Compound, Symmetry, Functional, Estimated energy gap [eV]
MoNaTe₂, P6₃/mmc, ML-HSE, 1.30